Calculated results with some random noise added

Compound & Symmetry & System & Theory & Remark & Result \\
\hline
monoclinic HfO2 & P21/c & C on O's site next to a vacancy of O & approximate HSE06 hybrid DFT & C_O–v_O(+6) may not be converged & E(6+/4+) - E_VBM 2.2 eV \\
carbon & Fd3̄m, No. 227 & Al_C-Si_C associate & approximate HSE06 hybrid DFT & - & E_CBM - E(+/0) 2.82 eV \\
gallium nitride & - & F_N-V_Ga associate & approximate HSE06 hybrid DFT & - & E(0/-) - E_VBM 1.65 eV \\
beta-gallium oxide & - & C_O-Gaᵢ associate & approximate HSE06 hybrid DFT & C_O–Ga_i(+7) may not be converged; C_O–Ga_i(+6) may not be converged & E(7+/6+) - E_VBM 2.1 eV \\
hexagonal La2O3 & P-3m1 & F on O's site next to N on O's site & approximate HSE06 hybrid DFT & F_O–N_O(+1) is lower with its parts further apart & association energy (energy released on pairing) for (F_O-N_O)• formed from F_O• + N_O× 0.29 eV \\
corundum (alumina) & - & C_Al-V_O associate & approximate HSE06 hybrid DFT & C_Al–v_O(-1) can rearrange into a lower defect; C_Al–v_O can rearrange into a lower defect & association energy (energy released on pairing) for (C_Al-V_O)′ formed from C_Al′ + V_O× 2.11 eV \\
α-quartz SiO2 & P3221 & C on Si's site next to Sn on Si's site & approximate HSE06 hybrid DFT & the host may rearrange around C_Si–Sn_Si(-1); the host may rearrange around C_Si–Sn_Si(-2) & E(-/2-) - E_VBM 6.19 eV \\
4H-silicon carbide & P6₃mc, No. 186 & Naᵢ migration, charge state +1 & approximate r2SCAN meta-GGA & - & (0 0 1) in-plane migration barrier 3.31 eV \\
zinc oxide & - & In_Zn-Sn_Zn associate & approximate HSE06 hybrid DFT & - & E(3+/2+) - E_VBM 1.41 eV \\
aluminum nitride & - & B_Al-Mg_Al associate & approximate HSE06 hybrid DFT & - & E(0/-) - E_VBM 1.33 eV \\
cubic scandium oxide & Ia3̄, No. 206 & F_O-Si_Sc associate & approximate HSE06 hybrid DFT & - & E(0/2-) - E_VBM 5.45 eV \\